Estimated by a model fitted to DFT

Task: estimate the surrogate HSE06 result for a defect pair of a beryllium dopant on an indium site and a strontium dopant on an indium site in bixbyite indium(III) oxide.
Answer: pair binding energy (neutral defects, positive means attraction) 1.58 eV

Task: estimate the ML-predicted HSE06 result for a defect pair of an yttrium dopant on a germanium site and a chromium interstitial in argutite (germania).
Answer: pair binding energy (Y_{Ge}⁻ + Cr_{i}²⁺ ⇌ (Y_{Ge}–Cr_{i})⁺, positive means attraction) 1.2 eV